Machine-learning estimates, not calculations

crystal	symmetry	system	functional	remark	result
beta-Ga2O3	-	Ti(Ga)-As(Ga) complex	surrogate HSE06	-	pairing energy for As(Ga)[2+] + Ti(Ga)[+] → (As(Ga)–Ti(Ga))[3+] (energy cost of separating the pair) -0.59 eV
zinc-blende BAs	-	V(As)-Fe(B) complex	ML-HSE06	-	pairing energy for Fe(B)[−] + V(As)[0] → (Fe(B)–V(As))[−] (energy cost of separating the pair) 2.27 eV
zircon-type HfSiO4	-	Mg(Si)-B(Si) complex	ML-HSE06	shallow levels aren't counted	(2+/+) double donor level above the valence band 0.34 eV
GaN	-	O(i)-Hf(Ga) complex	surrogate HSE06	shallow levels aren't counted	(+/−) transition level above the valence band 2.08 eV
hexagonal BN	-	Ca(B)-C(N) complex	estimated HSE06	-	pairing energy for neutral defects (energy cost of separating the pair) 1.41 eV
4H-SiC	-	N(i)-In(C) complex	estimated HSE06	shallow levels aren't counted	(0/−) acceptor level above the valence band 2.29 eV
sapphire (Al2O3)	-	Zn(Al)-Mn(Al) complex	ML-estimated HSE06	-	pairing energy for Mn(Al)[−] + Zn(Al)[−] → (Mn(Al)–Zn(Al))[2−] (energy cost of separating the pair) -0.45 eV
monoclinic HfO2	P21/c	Nb on Hf's site next to Te on O's site	estimated HSE06	-	pairing energy for Fermi energy at mid-gap (energy cost of separating the pair) 0.55 eV